Machine-learning estimates for real and hypothetical materials (not simulated directly).

Crystal	Space group	Case	Theory	Remark	Result
tetragonal Ni4CdIn3Sn intermetallic	P4/nmm, No. 129	-	ML-DFT (PBEsol)	-	predicted band gap 0.00 eV
monoclinic LaMg5Sn6 intermetallic	P2/m, No. 10	-	ML-r2SCAN meta-GGA	-	plasma frequency 5.53 eV
trigonal AgScS2 (silver scandium sulfide)	P3m1, No. 156	-	ML-HSE06 hybrid DFT	-	electronic permittivity 6.81
lanthanum indate (001) with a copper(111) overlayer	-	-	ML-r²SCAN+rVV10 with HSE06 band edges	-	electron barrier 1.62 eV
rhombohedral MgCO3 (magnesium carbonate)	R-3c, No. 167	H_i	ML-HSE06 hybrid DFT	further charges may be stable	transition level above valence band (+1/0) 4.16 eV
tetragonal V3W5Cu2 intermetallic	P4/nmm, No. 129	-	ML-r²SCAN+rVV10	-	bulk modulus 249 GPa
triclinic PtAu2O5 (platinum gold oxide)	P-1, No. 2	-	ML-r²SCAN, quasi-harmonic to first order	-	mean linear thermal expansion at 300 K by r2SCAN 6.2 10⁻⁶/K
magnesium tungstate (−111) with a silver(111) overlayer	-	-	ML-r²SCAN+rVV10	this method failed a lab check	work of separation 0.55 J/m²
NbBiPSe8	R3	-	ML-r2SCAN meta-GGA	-	formation energy -0.35 eV/atom
triclinic Cr2O2(PoO3)	P-1, No. 2	(001) surface	ML-r2SCAN meta-GGA	-	ionization potential 4.25 eV
monoclinic Ni2BaSc4 intermetallic	C2/m, No. 12	-	ML-r2SCAN meta-GGA	-	bulk modulus 42.5 GPa
monoclinic TlCrP2O7	P2_1/c, No. 14	-	ML-r²SCAN+U	-	electron effective mass 4.9 m_e
rhombohedral LiMgAl4V6O16	R3m, No. 160	-	ML-r2SCAN meta-GGA	-	shear modulus 91 GPa
triclinic CaNi8Co3(PO4)8	P1, No. 1	-	ML-r²SCAN+U	-	shear modulus 53 GPa
La0.5Y0.5ScO3/K0.5Na0.5Ta0.75Nb0.25O3 on NaTa0.75Nb0.25O3(001)	-	-	an ML model of a dielectric-dependent hybrid + SOC	this method failed a lab check	hole barrier from the first layer into the second 0.22 eV
TiAlN2(001) [rock salt (100)] on a PtIn2(111) substrate	-	-	ML-r²SCAN+rVV10	this method failed a lab check	work of separation 1.55 J/m²